Surrogate-model predictions

ML-estimated r2SCAN gives the +3 state of diffusing Ti interstitials in ZrO2 (P21/c) (monoclinic) a hopping barrier for long-range diffusion of 2.4 eV.